formula & symmetry & functional & result \\
\hline
PaOSeI & No. 160 & ML-r²SCAN+rVV10 & estimated minimum vertical gap between the valence and conduction bands 1.03 eV \\
Zr₂Cu₄InGa & No. 25 & ML-DFT-r2SCAN & ρ·λ 19.5 ×10⁻¹⁶ Ω m² \\